These calculated values have been blurred a little, so none is exact

monoclinic hafnium oxide (P2_1/c, No. 14), pair made of tantalum on the hafnium site and nitrogen in an interstitial position | approximate HSE06 (remark: Ta_Hf–N_i can rearrange into a lower defect; N_i can rearrange into a lower defect) | complex binding energy for neutral defects (isolated defects minus complex) 2.19 eV
4H-silicon carbide (P6_3mc, No. 186), pair made of fluorine on the carbon site and scandium on the silicon site | approximate HSE06 | transition level ε(+1/+2) measured from the VBM 1.45 eV
ordered Hf0.5Zr0.5O2 (Pc, No. 7), hafnium–oxygen divacancy, an ordered alloy | approximate HSE06 (remark: the host may rearrange around v_Hf–v_O(+1); the host may rearrange around v_Hf–v_O(0)) | transition level ε(0/+1) measured from the VBM 1.79 eV
monoclinic zirconia (P2_1/c, No. 14), pair made of niobium on the zirconium site and strontium on the zirconium site | approximate HSE06 | complex binding energy for Nb_Zr⁻¹ + Sr_Zr⁻² ⇌ (Nb_Zr-Sr_Zr)⁻³ (isolated defects minus complex) -0.01 eV